crystal & symmetry & system & method & IP [eV] \\
\hline
La$_{5}$Y$_{3}$Ti$_{3}$O$_{18}$ & C2/m & (111)-oriented surface & ML-r2SCAN & 5.80 \\
Ca4MnFeH12Pd2 & C2/m & (10-1) surface & ML-r2SCAN & 3.38 \\